Please note that all values here are machine-learned estimates of the indicated method's results, not actual calculations or measurements. Some random noise has been added.

The estimated DFT-HSE06 prediction for the E_b (positive if bound) for neutral pair from neutral constituents of the complex formed by interstitial iron and silicon-site oxygen (Fe_{i}–O_{Si}) in zincblende SiGe (#216, ordered alloy) is about 1.33 eV.
When interstitial Pd at the interface between HfNi2Si2 (relaxed from COD 1539240) and silicon(001) (remark: an idealized interface) is treated with estimated DFT-r2SCAN, the segregation energy (best interface site versus semiconductor bulk, negative values favour pile-up) is -1.7 eV.
With exchange and correlation described by estimated DFT-HSE06, the E<sub>b</sub> for neutral defects (isolated defects minus complex) for Pt in an interstitial position adjacent to vanadium in an interstitial position in elemental silicon is 1.1 eV.
For tin(100) bonded to niobium monoxide (110) with 12.0 atoms of Ti per square nanometre in between (remark: not checked against measurements), we find the estimated DFT-r2SCAN relaxed work of separation (impurity left on the energetically preferred surface) to be 2.40 J/m².
Density functional theory with estimated DFT-r2SCAN puts the interfacial dopant segregation energy for Zr at an interstitial site at the interface of Ti3Cu4 on silicon(001) (remark: an idealized interface) at -1.98 eV.
We consider the Dy0.9Si0.1O1.55/SiGe(001) interface with an interstitial Pd atom (remark: an idealized interface; a learned potential made the glass), for which the estimated DFT-r2SCAN interface segregation energy (referenced to the dopant inside the semiconductor, negative if the best interface site attracts it) is about -0.3 eV.
Here the binding energy (positive if they attract) (between neutral defects) for interstitial Pd adjacent to interstitial Ni in bromellite (BeO) is given by estimated DFT-HSE06 as about 2.2 eV.
Density functional theory with estimated DFT-r2SCAN puts the segregation energy (minimum dopant energy over interface sites minus its energy within the semiconductor) for HfN0.52O1.22 on SiGe(001) with Mn at an interstitial site at the interface (remark: an idealized interface; a learned potential made the glass) at -0.8 eV.
For Si-ended trivanadium silicide (111) covered first with O impurities at 1.8e14 cm⁻² and then with silver(111) (remark: not checked against measurements), the work of adhesion (energy per area to part the interface into relaxed surfaces, leaving the impurity where the energy is lower) at the estimated DFT-r2SCAN level of theory is about 1.47 J/m².
The predicted binding energy (positive if they attract) (between neutral defects) for As on O's site next to Si on Ge's site in rutile GeO2 (P42/mnm), using estimated DFT-HSE06, is -0.5 eV.
What does estimated r²SCAN+rVV10 give for the relaxed work of separation (cost per unit area of detaching the film, with the impurity on the more favourable face) of an overlayer of silver(001) on dimolybdenum nitride (001) with an amount of B equivalent to 1/4 ML at the buried interface (remark: this method has passed no lab check, and failed one on pairs that react)? about 1.8 J/m².
The estimated DFT-r2SCAN number for the segregation energy per dopant atom of a single N atom replacing Ge at the boundary between germanium(001) and a film of tungsten (remark: an idealized interface) is -3.1 eV.
